# Surrogate-model predictions for known or invented materials

[ML-r2SCAN+rVV10] ZnO(0001)A [P6₃mc] with an Al₄CO₄(010) [Cmc2₁] overlayer, fit 2 (remark: this method failed a lab check): interface separation energy = 2.29 J/m2